Zr6Cr9Te8Se16 (C2/m, No. 12) | ML-HSE06 | predicted energy band gap: 0.00 eV
amorphous SiO2/HfO2 with an oxide layer of 75% Mo and 25% Ga | ML-r2SCAN (remark: a learned potential made the glass; this method failed a lab check; the HfO2 is largely crystalline) | shift in threshold voltage: -0.110 V
Pr3CoSi3 (Cmmm) | ML-r2SCAN | shear modulus G: 48.4 GPa
K0.5Ag0.5NbO3/PbSnO3 on SrZr0.75Ge0.25O3(001) | an ML model of a dielectric-dependent hybrid+SOC (remark: this method failed a lab check) | valence band discontinuity ΔEv (positive if higher in K0.5Ag0.5NbO3): -0.11 eV
PdBi2 (C2/m), (100) surface | an ML model of the study of adsorption in HSE06 (starting from r2SCAN's structures) | HSE06-calculated hydrogen adsorption energy ΔE_H: 0.47 eV
Ir (100)/monolayer HfSe2 | ML-r2SCAN+rVV10 | unrelaxed interfacial cleavage energy: 1.54 J m⁻²
NaN4 (I4_1/amd, No. 141) | ML-PBEsol+SOC | electrical resistivity at 300 K: 40.7 micro-ohm cm
amorphous 40.8La2O3–40.8HfO2–9.9PbO–8.5TeO2 (mol%) | ML-r2SCAN+rVV10 (remark: a learned potential made the glass) | density: 7.19 g/cm³
orthorhombic AlGaN2 (010) [wurtzite (10-10)]/rock-salt MgO (100) junction | ML-r2SCAN+rVV10 (remark: this method failed a lab check) | work of interfacial separation: 0.95 J m⁻²
Cs7LaMg2Cl14 (R3) | ML-HSE06 | ε_inf: 2.57
amorphous Ba84Al16 oxynitride with 5% N | ML-r2SCAN with HSE06's shift (remark: a learned potential made the glass; this method failed a lab check) | predicted optical band gap (Tauc): 3.15 eV
In2(CN2)3 (C2/m), neutral C vacancy, C-rich | ML-r2SCAN | formation energy: 2.41 eV
Mo on O-terminated diamond(111) | ML-r2SCAN with HSE06 band edges (remark: this method failed a lab check) | Ec − EF at the interface: 3.30 eV
In0.5625Ga0.4375As/In0.125Ga0.875As on InP(001) | ML-HSE06+SOC (remark: this method failed a lab check) | conduction band discontinuity ΔEc (positive if higher in In0.125Ga0.875As): 0.14 eV
tetragonal Cu2HgSiTe4 (110)/tetragonal BaTiO3 (110) stack | ML-r2SCAN+rVV10 with HSE06 band edges | valence band discontinuity ΔEv (positive if higher in Cu2HgSiTe4): 2.67 eV
Sr2LaNbO6 (P2_1/c, No. 14), O vacancy (VO) | ML-DD-RSH-CAM (remark: further charges may be stable) | charge-state transition level (+1/0) referenced to the VBM: 5.25 eV
BaMg2InGa3Pt3(11-21) (P6/mmm, No. 191) | an ML model of the study of adsorption in HSE06+D4 (starting from r2SCAN's structures) | CO adsorption energy (HSE06+D4): -1.21 eV
β-AlIn0.5Ga0.5O3/β-Al0.5In0.25Ga1.25O3, pseudomorphic on β-Ga2O3(001) | an ML model of a dielectric-dependent hybrid+SOC (remark: this method failed a lab check) | conduction band discontinuity ΔEc (positive if higher in β-Al0.5In0.25Ga1.25O3): 0.07 eV
Bi3(TeO6)(BO3) (P6_3, No. 173), N replacing O (NO), in the growth limit that most favours this defect | ML-r2SCAN with HSE06 band edges (remark: further charges may be stable) | defect formation energy E^f for a mid-gap Fermi level: 3.13 eV
Fm-3m TiN(100) on Ibam Ba2ZnBi2(011) | ML-r2SCAN+rVV10 (remark: this method failed a lab check) | work of interfacial separation: 0.65 J m⁻²
OsRe on amorphous Al2O3 | ML-r2SCAN (remark: a learned potential made the glass) | work of separation with slabs frozen at the interface geometry: 1.93 J m⁻²
Re (0001)/LaAlO3 (10−14) (rhombohedral perovskite structure) | ML-r2SCAN+rVV10 (remark: this method failed a lab check) | work of separation (WoS): 1.49 J m⁻²
MgInCrO4(110) (P4_122, No. 91) | ML-r2SCAN | γ_surf: 1.43 J m⁻²
amorphous Al67Hf17Si10Mg6 oxide | ML-r2SCAN+rVV10 (remark: a learned potential made the glass) | density: 4.44 g/cm³